- cubic Ta3GeO4 (space group Pm-3m): ML-DFT (r2SCAN) (remark: probably metallic, and in good metals electrons carry most of the heat) theoretical minimum κ_L 1.1 W/(m K)
- BeMnB4 (space group P6/mmm): ML-DFT (r2SCAN) (remark: probably metallic, and in good metals electrons carry most of the heat) theoretical minimum κ_L 3.1 W/(m K)
- LaRh2Ga (space group Pmmn): ML-DFT (r2SCAN) (remark: probably metallic, and in good metals electrons carry most of the heat) theoretical minimum κ_L 0.58 W/(m K)
- rhombohedral Ca4Zn3Ge (space group R-3m): ML-DFT (r2SCAN) (remark: probably metallic, and in good metals electrons carry most of the heat) theoretical minimum κ_L 0.65 W/(m K)
- tetragonal YZn3Ga (space group I4mm): ML-DFT (r2SCAN) (remark: probably metallic, and in good metals electrons carry most of the heat) theoretical minimum κ_L 0.83 W/(m K)
- Fr3Al2As3 (space group P21/m): ML-r2SCAN+rVV10 theoretical minimum κ_L 0.30 W/(m K)
- monoclinic AlCr2Ga3HgSe10 (space group C2): ML-r2SCAN+rVV10 theoretical minimum κ_L 0.53 W/(m K)
- orthorhombic LaNiSi2 (space group Cmcm): ML-DFT (r2SCAN) (remark: probably metallic, and in good metals electrons carry most of the heat) theoretical minimum κ_L 1.1 W/(m K)
- orthorhombic Ca2Ni2Si (space group Immm): ML-DFT (r2SCAN) (remark: probably metallic, and in good metals electrons carry most of the heat) theoretical minimum κ_L 0.9 W/(m K)
- tetragonal RaSrMg2H8 (space group I-4): ML-DFT (r2SCAN) theoretical minimum κ_L 0.9 W/(m K)
- tetragonal BaY2CoS5 (space group I4/mcm): ML-DFT (r2SCAN) theoretical minimum κ_L 0.78 W/(m K)
- InCuGe3 (space group I4mm): ML-DFT (r2SCAN) (remark: probably metallic, and in good metals electrons carry most of the heat) theoretical minimum κ_L 0.55 W/(m K)
- BaCaMgH6 (space group R3): ML-DFT (r2SCAN) theoretical minimum κ_L 1.1 W/(m K)
- monoclinic Ca3Al2Ge4 (space group C2/m): ML-DFT (r2SCAN) (remark: probably metallic, and in good metals electrons carry most of the heat) theoretical minimum κ_L 0.77 W/(m K)
- triclinic Sr2DyNi2(PO4)4 (space group P1): ML-r2SCAN+U theoretical minimum κ_L 1.2 W/(m K)
- monoclinic La2MnAl3GaAg4 (space group C2): ML-DFT (r2SCAN) (remark: probably metallic, and in good metals electrons carry most of the heat) theoretical minimum κ_L 0.63 W/(m K)
- V11Se16 (space group P-4m2): ML-DFT (r2SCAN) (remark: probably metallic, and in good metals electrons carry most of the heat) theoretical minimum κ_L 0.77 W/(m K)
- YGe2 (space group P-3m1): ML-DFT (r2SCAN) (remark: probably metallic, and in good metals electrons carry most of the heat) theoretical minimum κ_L 0.58 W/(m K)
- tetragonal Pr2HfN2Se2 (space group I4/mmm): ML-DFT (r2SCAN) theoretical minimum κ_L 0.83 W/(m K)
- YbAlSn (space group P-62m): ML-DFT (r2SCAN) (remark: probably metallic, and in good metals electrons carry most of the heat) theoretical minimum κ_L 0.55 W/(m K)
- orthorhombic Sr3Al2Sn3 (space group Cmcm): ML-DFT (r2SCAN) (remark: probably metallic, and in good metals electrons carry most of the heat) theoretical minimum κ_L 0.48 W/(m K)
- rhombohedral Sr2Pd6AsGe (space group R-3m): ML-DFT (r2SCAN) (remark: probably metallic, and in good metals electrons carry most of the heat) theoretical minimum κ_L 0.56 W/(m K)
- Ta2Zn (space group P42/mnm): ML-DFT (r2SCAN) (remark: probably metallic, and in good metals electrons carry most of the heat) theoretical minimum κ_L 0.9 W/(m K)
- hexagonal Hf3Ni2AuZn3 (space group P-62m): ML-DFT (r2SCAN) (remark: probably metallic, and in good metals electrons carry most of the heat) theoretical minimum κ_L 0.78 W/(m K)
- orthorhombic Y2Cu3Ni2 (space group Cmmm): ML-DFT (r2SCAN) (remark: probably metallic, and in good metals electrons carry most of the heat) theoretical minimum κ_L 0.79 W/(m K)
- rhombohedral Fe4RuGe2 (space group R-3m): ML-DFT (r2SCAN) (remark: probably metallic, and in good metals electrons carry most of the heat) theoretical minimum κ_L 1.1 W/(m K)
- monoclinic Ni2H8N2O7V2Sn2 (space group P2_1): ML-r2SCAN+U+rVV10 theoretical minimum κ_L 1.1 W/(m K)
- orthorhombic BaNiPdIn5 (space group Imm2): ML-DFT (r2SCAN) (remark: probably metallic, and in good metals electrons carry most of the heat) theoretical minimum κ_L 0.53 W/(m K)
- triclinic YTa2InO8 (space group P1): ML-DFT (r2SCAN) theoretical minimum κ_L 1.2 W/(m K)
- trigonal KTlF4 (space group P3_121): ML-DFT (r2SCAN) theoretical minimum κ_L 0.69 W/(m K)
- orthorhombic Ta6ReAs4Ir2Se2 (space group Pnma): ML-DFT (r2SCAN) (remark: probably metallic, and in good metals electrons carry most of the heat) theoretical minimum κ_L 0.67 W/(m K)
- rhombohedral YIn7CuNiIr2 (space group R3m): ML-DFT (r2SCAN) (remark: probably metallic, and in good metals electrons carry most of the heat) theoretical minimum κ_L 0.57 W/(m K)